Estimates, from a fitted model

# ML-estimated highest phonon frequency [cm-1]; ML-estimated Debye temperature [K]; ML-estimated heat conductivity [W/(m K)]
BaTb$_2$O$_4$, 587 370 1.98
Cs3BiO3, 543 140 0.62
AgBO$_2$, 1393 280 2.89
PtCoP2O7, 1176 385 4.59
NH$_4$FO$_4$ (I4$_1$/a), 3613 282 1.29
SmTe$_2$, 154 207 16.6
RuPt3O8, 739 408 25.2
Li2Zn(WO4)2 (P-1), 913 360 1.98
Zn$_{0.95}$Mg$_{0.05}$SiP$_2$, 499 465 17.4
K$_4$HgSb$_2$, 224 139 1.04
Ga$_4$TiO$_8$, 819 570 4.79
Sc0.1Y0.9H1.92, 1179 498 36.0
LaFe3P4O12, 1135 472 2.74
Ti$_{0.023}$Cr$_{2.002}$Se$_{2.76}$S$_{0.24}$ (R-3), 324 283 2.07
HfSiTe$_4$ (Cmc2$_1$), 369 176 1.06
GdSc3B4O12, 1320 593 6.2